Surrogate-model predictions:

We ran ML-r2SCAN on a stack with a mixed oxide of molybdenum (50%) and yttrium (50%) between amorphous SiO$_2$ and amorphous HfO$_2$ (remark: a learned potential made the glass; this method failed a lab check; the HfO2 is largely crystalline) and found that its threshold-voltage change (ΔV$_{TH}$) is -0.257 V. When Ba$_3$La$_3$Ge$_2$ in No. 62 is calculated with ML-r2SCAN, the plasma energy ħω_p is 1.10 eV. We ran ML-HSE06 on a-Si$_{51}$Se$_{35}$Ge$_{14}$ (remark: a learned potential made the glass) and found that its predicted gap without tail states is 2.02 eV. We ran ML-r2SCAN on a (100)-oriented CeThN$_2$ surface in No. 141 and found that its electron work function is 1.97 eV.